# Approximate values from a learned model for real and hypothetical materials (not first-principles results)

formula & space group & functional & result \\
\hline
tetragonal Pd$_2$Ni$_9$Ag & P4/mmm & ML-r²SCAN & V/N 11.8 Å3/atom \\
triclinic YCu$_3$W$_4$O$_{12}$ & P1 & ML-r2SCAN+U & zero-point energy correction 64.0 meV atom⁻¹ \\
rhombohedral HfNBr & R-3m & ML-r2SCAN+rVV10 & modulus of elasticity 71 GPa \\
orthorhombic Sc$_4$MgAlO & Cmcm & ML-r²SCAN & minimum plasma frequency 1.60 eV \\
Th & R3c & ML-r²SCAN & B/G ratio 1.80 \\
trigonal NiSi$_{64}$ & P3$_2$21 & ML-r²SCAN & B/G ratio 1.46 \\
hexagonal Er$_3$CuAl$_3$Ge$_2$ & P-62m & ML-r²SCAN & root-mean-square Fermi velocity 5.03 ×10⁵ m/s \\
triclinic Pt$_6$SeS$_2$O$_9$ & P1 & ML-r2SCAN+rVV10 & zero-point energy correction 66.1 meV atom⁻¹ \\
orthorhombic RbLiPaSe$_3$ & Cmcm & ML-r2SCAN+rVV10 & density-of-states mass of conduction electrons 11.7 mₑ \\
tetragonal ScAg$_4$ & I4/mmm & ML-r²SCAN & DOS at E$_F$ with SOC 0.335 per eV per atom \\
monoclinic NaSr$_5$GdCu$_5$O$_{12}$ & P2$_1$/m & ML-r²SCAN & E$_{coh}$ per atom 4.95 eV/atom \\
P42/mnm TiO2(100) on P-3m1 Nd2O2Se(0001) & - & ML-r2SCAN+rVV10 & closest atomic contact across the interface 1.85 Å \\
Co2Ba4O6(CO3) & Cm & ML-r2SCAN shifted to the HSE06 gap & index of refraction n for 589 nm light 2.05 \\
monoclinic NaBaSbS$_3$ & P2$_1$/c & ML-r2SCAN+rVV10 & hydrostatic bulk modulus 31 GPa \\
RbSrNbO4 & P212121 & ML-r²SCAN & stiffness matrix element C$_{13}$ 35 GPa \\
Sc2H2ICl3 & P3m1 & ML-r2SCAN+rVV10 & m*$_h$,∥c 4.9 mₑ \\